A fitted model's guesses for possibly hypothetical materials:

Hf3ZrN (space group Cm) was studied in ML-r2SCAN meta-GGA, where its bulk modulus K equals 137 GPa.
An aluminum-for-carbon substitution in LiB13C2 (space group No. 74) was studied in ML-HSE06 hybrid DFT (remark: further charges may be stable), where its ε(1+/0) − Ev equals 1.26 eV.
Within ML-HSE06 hybrid DFT, a (001)-oriented surface of magnesium zinc oxide Mg2ZnO3 (space group No. 70) (from the bulk band edges) is found to have an ionisation energy of 6.13 eV.
Cr3Si on SiGe(001) was studied in ML-r²SCAN with HSE06 band edges (remark: this method failed a lab check), where its electron Schottky barrier equals 0.68 eV.
A fluorine-for-sulfur substitution in titanium sulfide TiS3 (space group No. 11) was studied in ML-r²SCAN+rVV10 with HSE06 band edges (remark: further charges may be stable), where its ε(0/1−) − Ev equals 0.98 eV.
Within an ML model of a dielectric-dependent hybrid + SOC, LaLuO3/LaScO3 on PbSn0.5Ti0.5O3(001) (remark: this method failed a lab check) is found to have a valence band offset Ev(LaLuO3) − Ev(LaScO3) of 0.42 eV.
Ga(001) on top of PtS2(0001) was studied in ML-r²SCAN+rVV10 (remark: this method failed a lab check), where its work of separation equals 0.58 J/m².
Within ML-r²SCAN+rVV10, amorphous Ca-Si-O-N (cation ratio Ca:Si = 60:40, N/(N+O) = 0.42) (remark: a learned potential made the glass) is found to have a formation energy per atom of -2.39 eV atom⁻¹.
the hafnium fluoride HfF4 (space group No. 139) was studied in ML-r²SCAN+rVV10, where its predicted energy gap equals 6.41 eV.
Within ML-r²SCANh, Zn4ZrHf3N8 (space group Cm) is found to have a predicted energy gap of 2.96 eV.
the junction between InGaAs (In content 18.75%) and Al0.1875Ga0.8125As0.8125P0.1875 on a (001) GaAs substrate was studied in ML-HSE06 + SOC (remark: this method failed a lab check), where its valence band offset Ev(In0.1875Ga0.8125As) − Ev(Al0.1875Ga0.8125As0.8125P0.1875) equals 0.25 eV.
Ti20Si4Bi9Sb3 (space group No. 82) was studied in ML-PBEsol + SOC, where its bulk resistivity at room temperature equals 150 μΩ cm.
Within ML-r²SCAN+rVV10, amorphous AlSiPOx (Al:Si:P = 55:30:15) (remark: a learned potential made the glass) is found to have a density of 2.62 g/cc.
Within ML-r²SCAN+rVV10, the scandium sulfide ScS2 (space group No. 2) is found to have an electron effective mass m* of 0.75 m_0.
MgHg2CdSe4 (space group I-4) was studied in ML-r²SCAN+rVV10, where its directionally averaged lattice thermal conductivity κl at 300 K for a monoisotopic composition (Peierls–Boltzmann equation, r2SCAN) equals 0.54 W/m-K.
Within ML-r²SCAN+rVV10, the calcium magnesium telluride CaMgTe2 (space group No. 10) is found to have a shear modulus G of 20.3 GPa.